Neural-network predictions for materials that may not exist (not simulated directly)

crystal  space group  case  functional  remark  result
cubic Au<sub>3</sub>VTe<sub>4</sub>  P-43m  vanadium self-interstitial  ML-r2SCAN+rVV10 with HSE06 band edges  further charges may be stable  transition level above valence band (0/-1) 0.76 eV
monolayer MoSSe (S side down)/Cu<sub>3</sub>Au(111)  -  -  ML-r2SCAN+rVV10  -  unrelaxed work of separation 0.85 J/m²
trigonal Ni<sub>3</sub>PdS<sub>2</sub>O<sub>2</sub>  P-31m  -  ML-r2SCAN meta-GGA  -  energy of formation -0.60 eV per atom
monoclinic RbLuZnWO<sub>6</sub>  P2<sub>1</sub>  -  ML-r2SCAN meta-GGA  -  mean lattice thermal conductivity with one isotope of each element at 300 K by the Boltzmann equation in r2SCAN 2.13 W/(m K)